ML-r2SCAN with HSE06 band edges predicts that a VPd₂/Si (001) stack, with segregated B (remark: this method failed a lab check) has a Schottky barrier Φn of 0.66 eV.
ML-r2SCAN with HSE06 band edges gives a Ti₂Pd₃/InGaP₂ (110) stack (remark: this method failed a lab check) a Schottky barrier Φn of 0.79 eV.
ML-r2SCAN with HSE06 band edges predicts that a Ta₂Si/AlGaSb₂ (110) stack (remark: this method failed a lab check) has a Schottky barrier Φn of 0.37 eV.
ML-r2SCAN with HSE06 band edges gives a ZrRuSi/InGaP₂ (001) stack (remark: this method failed a lab check) a Schottky barrier Φn of 0.75 eV.
ML-r2SCAN with HSE06 band edges gives Yb3Si5 on CdZnTe2(001) (remark: this method failed a lab check) a Schottky barrier Φn of 0.25 eV.
ML-r2SCAN with HSE06 band edges gives V3Sn on CdS(0001) (remark: this method failed a lab check) a Schottky barrier Φn of -0.12 eV.
ML-r2SCAN with HSE06 band edges predicts that a Pt₂Si/α-Ga₂O₃ (0001) stack (remark: this method failed a lab check) has a Schottky barrier Φn of 0.91 eV.
ML-r2SCAN with HSE06 band edges gives a C₄₉-TiSi₂/β-Ga₂O₃ (001) stack (remark: this method failed a lab check) a Schottky barrier Φn of 0.02 eV.